Neural-network predictions for real and hypothetical materials (not first-principles results):

ML-r²SCAN run on monoclinic FrMoO₁₁N₃ [C2] finished: electronic part of the relative permittivity (εel) = 2.5
ML-r²SCAN run on NaNbO4 [P1] finished: predicted Eg = 2.7 eV
ML-r2SCAN on a learned potential's paths run on orthorhombic Co₄Y₃Ge₄ [Immm], Ge diffusing interstitially, path: the easiest finished: activation barrier for hopping = 0.6 eV
ML-r2SCAN+rVV10 run on C6H10MnN8O [P-1] finished: predicted Eg = 1.6 eV
ML-HSE06 + SOC run on GaAs–Al₀.₈₁₂₅In₀.₁₈₇₅P heterointerface, pseudomorphic on GaP(001) (remark: this method failed a lab check) finished: conduction-band edge of In₀.₁₈₇₅Al₀.₈₁₂₅P above that of GaAs = -0.4 eV
ML-r²SCAN run on monoclinic indium antimonate [P2/c], (111̄) surface finished: ionization potential (IP) = 7.4 eV
ML-HSE06 + SOC run on GaP₀.₂₅As₀.₇₅–Ga₀.₈₇₅In₀.₁₂₅As heterointerface, pseudomorphic on InP(001) (remark: this method failed a lab check) finished: valence-band edge of GaAs₀.₇₅P₀.₂₅ above that of In₀.₁₂₅Ga₀.₈₇₅As = 0.0 eV
ML-r²SCAN run on cubic FeMnVGe [F4̄3m] finished: bulk modulus B = 239 GPa